# Machine-learning estimates for possibly hypothetical materials

ML-DFT-r2SCAN run on Mn8 Sc3 Zr1 [R3m] finished: spectral extent of optical hyperbolicity = 0.000 eV
ML-r2SCAN+rVV10 run on P1 Sn3 Te4 Y8 [R-3m] finished: spectral extent of optical hyperbolicity = 0.000 eV
ML-DFT-r2SCAN run on Pt5 Ru6 Sc8 [Pmm2] finished: spectral extent of optical hyperbolicity = 0.000 eV
ML-DFT-r2SCAN run on Au1 Nb1 Rh1 Ti1 [P4mm] finished: spectral extent of optical hyperbolicity = 0.000 eV
ML-DFT-r2SCAN run on Ca3Mg3In2 [P-62m] finished: spectral extent of optical hyperbolicity = 0.000 eV
ML-DFT-r2SCAN run on O1 P3 S4 Y8 [R-3m] finished: spectral extent of optical hyperbolicity = 0.000 eV
ML-DFT-r2SCAN run on Ca2 Cu1 Ga10 [I4/mmm] finished: spectral extent of optical hyperbolicity = 0.090 eV
ML-DFT-r2SCAN run on Co3 Zr1 [R-3m] finished: spectral extent of optical hyperbolicity = 0.000 eV